At the ML-r2SCAN meta-GGA level, La4Sc6Al9Co3Sn4 (space group P-4m2) shows a cohesive energy with SOC of 4.31 eV atom⁻¹.